Machine-learning estimates, not calculations

{"formula": "TaSb2(20-1) [C2/m]/MgV2O6(10-1) [C2/m]", "xc": "surrogate r2SCAN+rVV10", "remark": "this method failed a lab check: work of separation", "ideal work of separation (W_sep) [J/m²]": 0.36}